Estimates, from a fitted model

For each compound: ML-estimated hardness [HV]; ML-estimated mean atomic volume [Å³/atom]
Rb1.4Cs0.6PdC2: 232, 27.3
Mn6Cd2Mo3Pt2: 531, 15.21
HfNbO2 (Fm-3m, #225): 1197, 12.22
CrRhFe: 332, 12.99
Ca0.931Mg2.061Al0.0032Si0.0048: 208, 28.5
Ir2Mn5Si: 792, 13.16
Rb5Ti6CuSe27 (P31c, #159): 142, 27.4
SrSbCuS3: 187, 23.0